# Learned estimates of DFT results (not simulated directly)

Crystal; Space group; System; Theory; Remark; Result
ZnAgAsO₄; #82; at 300 K; ML-r²SCAN; -; isotopically pure lattice thermal conductivity 1.35 W/(m K)
CoMoO₄F; #2; at 300 K; ML-r²SCAN+U; -; isotopically pure lattice thermal conductivity 4.1 W/(m K)
(101)-oriented ZnCs₂F₄ surface; #139; from the bulk band edges; ML-HSE; -; ionization potential 7.05 eV
(110)-oriented InVNbTi surface; #216; -; ML-r²SCAN; -; surface energy 1.84 J/m2
InₓGa₁₋ₓAs (x = 0.5625)–Al₀.₅Ga₀.₅As₀.₃₇₅Sb₀.₆₂₅ heterointerface (substrate: InP(001)); -; -; ML-HSE06 with spin–orbit coupling; this method failed a lab check; hole barrier from the first layer into the second -0.31 eV
(112̄2)-oriented Rh₂Mg₆Te surface; #164; -; ML-r²SCAN; -; work function 3.52 eV
Rh2AuOF7; P312; -; ML-r²SCAN; without LO-TO splitting; highest zone-center phonon 651 cm-1
(151)-oriented CrTmGe surface; #38; -; ML-r²SCAN; -; surface energy 1.50 J/m2
Fm-3m TiN(100) on Fm-3m Li2S(111); -; -; ML-r²SCAN+rVV10 with HSE06 band edges; this method failed a lab check; electron barrier 1.39 eV
(102)-oriented scandium(III) sulfide surface; #70; -; ML-r²SCAN+rVV10; -; surface energy 0.70 J/m2
Zr5N6; C2/m; N migration by the vacancy mechanism, path: the easiest; ML-r²SCAN on a learned potential's paths; -; migration barrier 2.85 eV
Hg₂Mg₅Ca; #71; -; ML-r²SCAN; -; plasma energy in r2SCAN 5.60 eV
Rh(111)/TiS₃ monolayer junction; -; -; ML-r²SCAN+rVV10 with HSE06 band edges; this method failed a lab check; electron barrier 0.21 eV
(401̄)-oriented ZnPt₄Pd₃ surface; #12; -; ML-r²SCAN; -; work function 5.28 eV
Na7Lu2Cu7Te14S3; P-4; -; ML-r²SCAN; -; bulk modulus 30.6 GPa
Zr₀.₆₃Lu₀.₃₇O₁.₈₁₅ glass; -; -; ML-r²SCAN+rVV10; a learned potential made the glass; density 6.86 g/cm³
Sc2Cr2GeO11; R-3; -; ML-r²SCAN; -; electronic permittivity by r2SCAN 3.93
Ga3Si2O8; Pc; at 300 K; ML-r²SCAN+U; -; isotopically pure lattice thermal conductivity 5.0 W/(m K)
Ba2ZnGaAsO3; P4/nmm; -; ML-HSE06+D3; -; predicted band gap 0.71 eV
(101̄4)-oriented Co₂MnSi₂ surface; #164; -; ML-r²SCAN; -; work function 4.72 eV
Mn3In2Sb3O14; C2/m; O vacancy; ML-HSE; further charges may be stable; transition level above valence band (+1/0) 1.62 eV
anti-K2NiF4-type Ca₄Bi₂O(001) on top of cubic LiCl(100); -; -; ML-r²SCAN+rVV10; this method failed a lab check; work of separation 0.38 J/m²
lithium niobite (LiNbO₂); -; Nb vacancy; ML-HSE; further charges may be stable; transition level above valence band (0/-1) 0.66 eV
Cd₆LiTe₂As₅O₂₄; #146; -; ML-r²SCAN; -; electron effective mass 0.80 m_e